Q: What does ML-r2SCAN+rVV10 give for Sb(0001)/C-terminated Ti3AlC(001) (antiperovskite structure) (remark: this method failed a lab check)?
A: The work of separation W_sep is 1.24 J/m².

Q: What does ML-r2SCAN give for an isolated Ba solute atom in Pt [I41/amd]?
A: The solution energy referenced to the solute's elemental chemical potential is 1.19 eV.

Task: estimate the ML-r2SCAN and r2SCAN+rVV10 result for GaCa3As3 [Pnma].
Answer: high-frequency dielectric constant 9.4

Task: estimate the ML-r2SCAN+rVV10 with HSE06 band edges result for the Rh(110)–ML PbI2 interface (remark: this method failed a lab check).
Answer: n-type barrier height 0.86 eV